These calculated values have been blurred a little, so none is exact.

What does approximate hybrid DFT (HSE06) give for the migration barrier (within the (0 0 1) plane) of Ru interstitial migration in bulk 2H-MoS2 (neutral) (remark: At the highest saddle the closed shell isn't the lowest electronic state; If the spin changes on the way, to 2 unpaired electrons, the barrier in r2SCAN could be as low as 0.87 eV; If the spin changes on the way, to 2 unpaired electrons, the barrier in HSE06 could be as low as 0.78 eV)? 1.76 eV.
With approximate DFT (r2SCAN), the migration barrier (in all three dimensions) for vanadium migration by the interstitial mechanism in GaP (F-43m, zinc-blende, charge 0, unpaired electrons: 5) is 0.83 eV.
The approximate DFT (r2SCAN) data give the migration barrier (in all three dimensions) for Ta interstitial migration in garnet Al5Y3O12 (+2 charge state, unpaired electrons: 1) (remark: By the program's test, r2SCAN's top is a crossing of two electronic states, and not a smooth saddle) as about 1.72 eV.
At the approximate DFT (r2SCAN) level, the migration barrier (along [0 1 0]) for vacancy-assisted diffusion of substitutional Cl on O sites in θ-Al2O3 (+3 charge state) is 2.66 eV.
